A fitted model's guesses for real and hypothetical materials:

When Ba₂PdSi₂ in C2/m is calculated with ML-r2SCAN meta-GGA, the interband contribution to ε_2 at 1 eV is 18.6.

When Cs₃LaBi₂O₆ in P3̄m1 is calculated with ML-r2SCAN meta-GGA, the n_max − n_min is 0.078.

When Ag₂GaAlTe₄ in I4̄ is calculated with ML-r2SCAN+rVV10 and r2SCAN, the maximum thickness-mode electromechanical coupling coefficient k_t² is 0.12 %.

We ran ML-r2SCAN+rVV10 on NbNiSe2S2 in P2/m and found that its volume-specific absorption cross-section σ_abs/V of a small sphere in H₂O (400–700 nm) is 15.5 μm²/μm³.

When Y5Ru2 in C2/c is calculated with ML-r2SCAN meta-GGA, the Debye temp. is 233 K.

When Mn₂AsSe₆ in C2/m is calculated with ML-r2SCAN+rVV10, the real permittivity ε′ at 633 nm is 8.8.

When Y₃CrGa₃Ge₂ in P6̄2m is calculated with ML-r2SCAN meta-GGA, the largest site-resolved magnetic moment is 3.17 μ_B.

We ran ML-r2SCAN meta-GGA on KRb₇Ga₈C₁₆O₄₈ in R3̄ and found that its energy separation between the two lowest conduction bands is 0.47 eV.